Machine-learning estimates, not calculations

{"compound": "monoclinic zirconia", "system": "(W_Zr–Si_Zr) defect complex", "method": "ML-HSE06", "remark": "shallow levels aren't counted", "transition level above valence band (0/-1) [eV]": 4.74}
{"compound": "β-silicon nitride", "system": "(V_N–Ga_Si) defect complex", "method": "estimated HSE06", "binding energy (positive if they attract) (Ga_Si(-1) + v_N(-1) → Ga_Si–v_N(-2)) [eV]": 0.04}
{"compound": "zinc-blende GaAs", "space_group": "F-43m", "system": "K on Ga's site next to Ta on Ga's site", "method": "estimated HSE06", "remark": "shallow levels aren't counted", "transition level above valence band (0/-1) [eV]": 1.15}
{"compound": "ordered Hf0.5Zr0.5O2", "space_group": "Pc, #7", "system": "(Na_Hf–Be_Zr) defect complex, ordered alloy", "method": "ML-estimated HSE06", "binding energy (positive if they attract) (Fermi level at the host's own trapped hole's level) [eV]": 1.33}
{"compound": "monoclinic hafnium oxide", "system": "(Ti_Hf–Na_Hf) defect complex", "method": "ML-predicted HSE06", "binding energy (positive if they attract) (Na_Hf(-1) + Ti_Hf(0) → Na_Hf–Ti_Hf(-1)) [eV]": 0.54}
{"compound": "carbon", "space_group": "Fd-3m, #227", "system": "(Ge_C–Cl_C) defect complex", "method": "ML-estimated HSE06", "binding energy (positive if they attract) (Fermi level at the conduction band's bottom) [eV]": 1.34}
{"compound": "wurtzite ZnO", "space_group": "P63mc", "system": "interstitial H next to interstitial Li", "method": "ML-predicted HSE06", "binding energy (positive if they attract) (between neutral defects) [eV]": -0.32}
{"compound": "wurtzite GaN", "space_group": "P63mc", "system": "F on N's site next to Sn on Ga's site", "method": "ML-estimated HSE06", "remark": "shallow levels aren't counted", "transition level above valence band (+3/+1) [eV]": 1.44}
{"compound": "sapphire (alumina)", "system": "(Fe_Al–C_O) defect complex", "method": "ML-predicted HSE06", "remark": "shallow levels aren't counted", "transition level above valence band (+2/+1) [eV]": 2.71}
{"compound": "cubic scandium oxide", "system": "(Be_i–P_O) defect complex", "method": "ML-predicted HSE06", "binding energy (positive if they attract) (P_O(+1) + Be_i(+2) → P_O–Be_i(+3)) [eV]": 0.01}
{"compound": "hexagonal lanthanum oxide", "system": "(Zn_La–C_La) defect complex", "method": "surrogate HSE06", "binding energy (positive if they attract) (C_La(+4) + Zn_La(+1) → C_La–Zn_La(+5)) [eV]": 0.52}
{"compound": "4H-silicon carbide", "system": "(O_i–Pd_C) defect complex", "method": "ML-estimated HSE06", "binding energy (positive if they attract) (Pd_C(+2) + O_i(0) → Pd_C–O_i(+2)) [eV]": 1.45}